# Predictions of a model fitted to DFT for known or invented materials (not calculations)

According to ML-r²SCAN+rVV10 with HSE06 band edges, the rhenium(0001) (P63/mmc)/SrIn2P2(0001) (P63/mmc) interface (remark: this method failed a lab check) has an n-type Schottky barrier of 0.95 eV.

According to ML-r²SCAN+rVV10 with HSE06 band edges, the tantalum(110) (Im-3m)/Nb2Se9(001) (P-1) interface (remark: this method failed a lab check) has an n-type Schottky barrier of 0.63 eV.

At the ML-r²SCAN+rVV10 with HSE06 band edges level, the zinc(0001) (P63/mmc)/germanium telluride (100) (Fm-3m) interface (remark: this method failed a lab check) shows an n-type Schottky barrier of 0.23 eV.

According to ML-r²SCAN+rVV10 with HSE06 band edges, Fm-3m Cu(111) on P63mc PbI2(0001) [4H polytype] (remark: this method failed a lab check) has an n-type Schottky barrier of -0.30 eV.

According to ML-r²SCAN+rVV10 with HSE06 band edges, Fm-3m Ir(111) on Pnma SrHfO3(010) (remark: this method failed a lab check) has an n-type Schottky barrier of 2.97 eV.

At the ML-r²SCAN+rVV10 with HSE06 band edges level, the Zr3Te(110) (I-4)/zinc aluminate (110) (Fd-3m) interface (remark: this method failed a lab check) shows an n-type Schottky barrier of 1.80 eV.

At the ML-r²SCAN+rVV10 with HSE06 band edges level, P63/mcm Ta5N6(0001) on P-3m1 CaCd2Sb2(0001) (remark: this method failed a lab check) shows an n-type Schottky barrier of 0.11 eV.

At the ML-r²SCAN+rVV10 with HSE06 band edges level, Pm-3m FeNi3(110) on F-43m AlSb(111)B, fit 2 (remark: this method failed a lab check) shows an n-type Schottky barrier of 1.10 eV.